Surrogate-model predictions

Task: estimate the estimated r2SCAN+rVV10 result for Si$_3$Ge (110) [diamond structure (100)] covered by BeTe (100).
Answer: work of separation 2.49 J/m²

Task: estimate the estimated r2SCAN+rVV10 result for P63/mmc CuScO2(11-22) on Fm-3m LiBr(110).
Answer: work of separation 0.99 J/m²

Q: What does estimated r2SCAN+rVV10 give for P4mm PbTiO3(210) on F-43m ZnTe(110)?
A: The work of separation is 0.7 J/m².

Q: What does estimated r2SCAN+rVV10 give for I4/mmm ZrH2(101) on I41md NbAs(001)?
A: The work of separation is 3.17 J/m².

Q: What does estimated r2SCAN+rVV10 give for ZnSe (110) covered by InGaAs$_2$ (001) [zincblende (100)]?
A: The work of separation is 0.48 J/m².

Task: estimate the estimated r2SCAN+rVV10 result for TbVO$_4$ (110) covered by Mo$_2$C (010) (remark: this method failed a lab check: work of separation).
Answer: work of separation 1.91 J/m²

Q: What does estimated r2SCAN+rVV10 give for P4/mmm FePt(001) on Fddd TiSi2(111)?
A: The work of separation is 4.4 J/m².

Q: What does estimated r2SCAN+rVV10 give for ZrS$_2$ (0001) covered by Cr$_5$B$_3$ (112) (remark: this method failed a lab check: work of separation)?
A: The work of separation is 2.41 J/m².

Task: estimate the estimated r2SCAN+rVV10 result for KLaO$_2$ (10$\bar{1}$4) covered by Cs$_2$PbCl$_6$ (100).
Answer: work of separation 0.36 J/m²

Q: What does estimated r2SCAN+rVV10 give for cubic SrZrO$_3$ (110) covered by MgAl$_2$O$_4$ (110)?
A: The work of separation is 2.89 J/m².

Q: What does estimated r2SCAN+rVV10 give for P63/mmc Ru(10-10) on Fddd RuAl2(101) (remark: this method failed a lab check: work of separation)?
A: The work of separation is 4.5 J/m².

Q: What does estimated r2SCAN+rVV10 give for PtSi (100) covered by Mo (110)?
A: The work of separation is 4.12 J/m².

Q: What does estimated r2SCAN+rVV10 give for I4/mmm NbGa3(101) on Imm2 Cu2GeTe3(101)?
A: The work of separation is 1.59 J/m².

Q: What does estimated r2SCAN+rVV10 give for Fd-3m YNi2(100) on P63/mmc Ta2GaC(0001)?
A: The work of separation is 4.17 J/m².

Q: What does estimated r2SCAN+rVV10 give for Ca$_4$Sb$_2$O (001) covered by Au (100) (remark: this method failed a lab check: work of separation)?
A: The work of separation is 1.47 J/m².

Q: What does estimated r2SCAN+rVV10 give for Pd$_3$B (110) covered by tetragonal MoO$_2$ (100)?
A: The work of separation is 1.58 J/m².

Task: estimate the estimated r2SCAN+rVV10 result for RbErO$_2$ (0001) covered by ZnO (10$\bar{1}$0).
Answer: work of separation 0.44 J/m²

Q: What does estimated r2SCAN+rVV10 give for Sm$_2$O$_2$Te (101) covered by Sn (110) (remark: this method failed a lab check: work of separation)?
A: The work of separation is 0.76 J/m².

Task: estimate the estimated r2SCAN+rVV10 result for NbAs$_2$ (20$\bar{1}$) covered by NbPd$_3$ (001).
Answer: work of separation 3.3 J/m²

Q: What does estimated r2SCAN+rVV10 give for cubic GeTe (100) covered by ZrW$_2$ (110) (remark: this method failed a lab check: work of separation)?
A: The work of separation is 3.38 J/m².

Task: estimate the estimated r2SCAN+rVV10 result for La$_2$Si$_2$O$_7$ (011) covered by Cu$_3$TaS$_4$ (110).
Answer: work of separation 1.02 J/m²

Q: What does estimated r2SCAN+rVV10 give for SrTl (110) covered by NbO (100)?
A: The work of separation is 1.68 J/m².

Q: What does estimated r2SCAN+rVV10 give for Hf(0001) on NiSi2(111) (fluorite structure) (remark: this method has passed no lab check, and failed one on pairs that react)?
A: The work of separation is 3.67 J/m².

Task: estimate the estimated r2SCAN+rVV10 result for MgMoN$_2$ (0001) covered by NiPS$_3$ (001).
Answer: work of separation 1.21 J/m²

Task: estimate the estimated r2SCAN+rVV10 result for NbSe$_2$ (0001) covered by TiSi (001).
Answer: work of separation 1.23 J/m²

Task: estimate the estimated r2SCAN+rVV10 result for P4132 Ta3Al2C(100) on Pm-3m LaPb3(100).
Answer: work of separation 2.58 J/m²

Task: estimate the estimated r2SCAN+rVV10 result for WO$_3$ (001) covered by YIr$_2$ (100) (remark: this method failed a lab check: work of separation).
Answer: work of separation 2.76 J/m²

Task: estimate the estimated r2SCAN+rVV10 result for the CuPd (110)–rock salt-type KCl (110) interface (remark: this method failed a lab check: a work of adhesion's change between two substrates).
Answer: work of separation 0.63 J/m²

Task: estimate the estimated r2SCAN+rVV10 result for AlP (110) covered by MgAl$_2$O$_4$ (100).
Answer: work of separation 2.43 J/m²

Q: What does estimated r2SCAN+rVV10 give for Mo$_2$N (100) covered by Au (100)?
A: The work of separation is 3.07 J/m².

Task: estimate the estimated r2SCAN+rVV10 result for Li$_3$As (10$\bar{1}$0) covered by hexagonal ZnS (0001)A [4H polytype].
Answer: work of separation 0.83 J/m²

Task: estimate the estimated r2SCAN+rVV10 result for ZrB$_{12}$ (110) covered by HoTl (110).
Answer: work of separation 3.17 J/m²